# Values estimated by a neural network for possibly hypothetical materials (not first-principles results)

Q: What does ML-r²SCAN+rVV10 and r²SCAN give for SnMoSeS3 [P-6m2]?
A: The magnitude of dh is 0.35 pC/N.

Task: estimate the ML-r2SCAN result for Y4C3 [I-43d].
Answer: magnitude of dh 0.47 pC/N

Task: estimate the ML-r2SCAN result for ZnScAsS [R3m].
Answer: magnitude of dh 1.53 pC/N

Task: estimate the ML-r2SCAN result for Sr5B10Te8Se12 [Cc].
Answer: magnitude of dh 2.55 pC/N

Q: What does ML-r²SCAN+rVV10 and r²SCAN give for CuInSnSe4 [I-4]?
A: The magnitude of dh is 0.00 pC/N.

Q: What does ML-r2SCAN give for SrIn3MgAlO8 [Amm2]?
A: The magnitude of dh is 3.27 pC/N.

Task: estimate the ML-r²SCAN+rVV10 and r²SCAN result for CdZnSe2 [I-42d].
Answer: magnitude of dh 0.02 pC/N

Q: What does ML-r2SCAN give for CdBe3S4 [P-43m]?
A: The magnitude of dh is 0.00 pC/N.

Q: What does ML-r2SCAN give for Sr3Al14O24 [Cm]?
A: The magnitude of dh is 5.17 pC/N.

Task: estimate the ML-PBEsol+U result for AgBiMn2O6(O2) [P1].
Answer: magnitude of dh 9.77 pC/N

Q: What does ML-r²SCAN and HSE06 give for sodium orthovanadate (Na3VO4) [I-42m]?
A: The magnitude of dh is 0.67 pC/N.

Q: What does ML-r²SCAN+rVV10 and r²SCAN give for Ga4P3As [I-42m]?
A: The magnitude of dh is 0.00 pC/N.

Task: estimate the ML-r²SCAN and HSE06 result for La3SbO7 [Amm2].
Answer: magnitude of dh 3.15 pC/N

Q: What does ML-r2SCAN give for Ta3O7F [Cm]?
A: The magnitude of dh is 2.39 pC/N.

Task: estimate the ML-r2SCAN result for TaYbRuAl [F-43m].
Answer: magnitude of dh 0.07 pC/N

Task: estimate the ML-r²SCAN+rVV10 and r²SCAN result for Sb2Te2S [P-43m].
Answer: magnitude of dh 3.41 pC/N